Machine-learning estimates for materials that may not exist (not calculations).

| formula | symmetry | method | result |
|---|---|---|---|
| CaMg4Sb | Pmma | ML-r2SCAN meta-GGA | plasmonic figure of merit −ε′/ε″ at 633 nm 0.3 |
| Pd3Mg | Pm-3m | ML-r2SCAN meta-GGA | solar absorptance of an opaque sample 31 % |